## amorphous Ge₁₇Si₁₄Ga₁₇S₅₂
ML-r2SCAN+D3 results
remark: a learned potential made the glass
predicted gap without tail states: 1.92 eV

## Na4TePb2S6 (P21/m)
ML-HSE06+D3 results
electronic permittivity: 6.67